ML estimates for materials that may not exist (not simulated directly).

Compound	Symmetry	Case	Theory	Remark	Result
GeLaN8PdTi5(001) surface	I4/mmm	-	an ML model of the study of adsorption in HSE06 (starting from r2SCAN's structures)	-	ΔE_H* (HSE06) -0.56 eV
LiAgAt2	P-421m	-	ML-r²SCAN	-	formation energy from the elements -0.65 eV per atom
tetragonal IrO2 (100)/SiO2 (110) (I-42d)	-	-	ML-r2SCAN+rVV10 with HSE06 band edges	this method failed a lab check	Schottky barrier Φ_n 4.40 eV
melt-quenched amorphous Sc12As4P8Se76	-	-	ML-r²SCAN	a learned potential made the glass	static dielectric constant 11.3
Ir3V on amorphous Al2O3	-	-	ML-r²SCAN	a learned potential made the glass	unrelaxed work of separation 1.84 J m-2
F-43m SiC(110) on Fm-3m Rb2Te(111)	-	-	ML-r2SCAN+rVV10 with HSE06 band edges	-	valence-band edge of SiC above that of Rb2Te -0.68 eV
Zn3SrTa2O9 (zinc strontium tantalum oxide)	P-3m1	(01-12) surface plane, from the bulk band edges	ML-r²SCAN	-	IP 6.40 eV
β-Al0.25In0.25Ga1.5O3–β-AlInxGa1−xO3 (x = 0.25) heterointerface, strained to β-Al0.5In0.25Ga1.25O3 (001)	-	-	an ML model of a dielectric-dependent hybrid + spin-orbit coupling	this method failed a lab check	conduction-band edge of β-AlIn0.25Ga0.75O3 above that of β-Al0.25In0.25Ga1.5O3 0.51 eV
TmIrTe (thulium iridium telluride)	F-43m	(210) surface plane	ML-RPBE	-	energy of hydrogen adsorption with the revised Perdew–Burke–Ernzerhof (RPBE) functional -0.38 eV
Mg3Pt2Ga	Ibam	(001) surface	ML-r²SCAN	-	surface energy 1.01 J m-2
Si (100) with a ZrIr3 overlayer	-	-	ML-r²SCAN	-	interfacial energy -0.20 J m-2
Sr2P2Se6	P21/c	-	ML-r2SCAN+rVV10	-	G-modulus 17.1 GPa
intermetallic Hf3Ir4Al	P4/mmm	-	ML-r²SCAN	-	estimated bandgap energy 0.00 eV
TaLiS2 (tantalum lithium sulfide)	P-6m2	(10-10) surface plane	ML-r²SCAN	-	surface energy 1.29 J m-2
GeC	P3m1	N on C's site	ML-HSE06	further charges may be stable	(+/0) charge transition level above the VBM 2.49 eV
Na4CoPdO6	C2	-	ML-r2SCAN+U	-	hole mass 5.2 m₀